# Surrogate-model predictions for materials that may not exist (not simulated directly)

| crystal | symmetry | method | remark | result |
|---|---|---|---|---|
| Ba2InPuO6 | I4/m | ML-r2SCAN+U and HSE06 | - | εs 20.9 |
| cubic HfN (100) contact to hexagonal BeO (10-10) | - | ML-r2SCAN+rVV10 with HSE06 band edges | this method failed a lab check | barrier height ΦBn 3.97 eV |